Estimated by a model fitted to DFT

Task: estimate the ML-estimated r2SCAN+rVV10 result for the monoclinic Cu6Sn5 (001)/rhombohedral CsGeI3 (11-20) interface (remark: this method failed a lab check: work of separation).
Answer: work of separation 0.42 J/m²

Q: What does ML-estimated r2SCAN+rVV10 give for Fm-3m Pt(100) on Cmcm ZrSi2(010)?
A: The work of separation is 5.31 J/m².

Q: What does ML-estimated r2SCAN+rVV10 give for K (110) bonded to MgB-ended MgB2 (10−14) (aluminium diboride type) (remark: this method has passed no lab check, and failed one on pairs that react)?
A: The work of separation is 0.88 J/m².

Task: estimate the ML-estimated r2SCAN+rVV10 result for Pm-3m Po(100) on P-3m1 PtSe2(0001).
Answer: work of separation 0.51 J/m²

Q: What does ML-estimated r2SCAN+rVV10 give for the orthorhombic TaVO5 (100)/orthorhombic Cs2Se3 (110) interface?
A: The work of separation is 0.35 J/m².

Task: estimate the ML-estimated r2SCAN+rVV10 result for P-3m1 Ag2BaS2(10-11) on Pm-3m BaZrO3(100).
Answer: work of separation 1.26 J/m²

Task: estimate the ML-estimated r2SCAN+rVV10 result for the cubic LuIr2 (100)/rhombohedral Bi4Se3 (0001) interface.
Answer: work of separation 2.04 J/m²

Q: What does ML-estimated r2SCAN+rVV10 give for the cubic HoRh (100)/cubic Au (111) interface?
A: The work of separation is 3.11 J/m².